# Approximate values from a learned model for known or invented materials

| Formula | Symmetry | Theory | Remark | Result |
|---|---|---|---|---|
| non-crystalline Ge-S-Sb-Se (28 at.% S, 23 at.% Sb and 16 at.% Se, balance Ge) | - | ML-HSE06 hybrid DFT | a learned potential made the glass | predicted gap without tail states 1.67 eV |
| Bi5Te4 | R-3m | ML-r2SCAN meta-GGA | - | shear modulus 11.1 GPa |
| RuAlZn2 | Fm-3m | ML-r2SCAN meta-GGA | - | bulk modulus 161 GPa |
| 4H-SiC covered by a-Sr0.8Al0.2O1.9 | - | ML-r2SCAN with hybrid band edges | a learned potential made the glass; this method failed a lab check | electron barrier 0.29 eV |
| InGaBi2Cl6F6(201) slab | Cm | ML-r2SCAN meta-GGA | - | ionization potential 8.04 eV |
| KTaO3/Ba0.5Ca0.5Sn0.75Ti0.25O3 heterojunction on La0.5Bi0.5AlO3(001) | - | an ML model of a dielectric-dependent hybrid with spin–orbit coupling | this method failed a lab check | electron barrier from the first layer into the second 1.26 eV |
| PbSi2O5 | R-3 | ML-r2SCAN+U | - | predicted band gap 4.08 eV |
| Gd4Zr3O12 | P-1 | ML-GW (G₀W₀@r2SCAN) | - | predicted band gap 6.19 eV |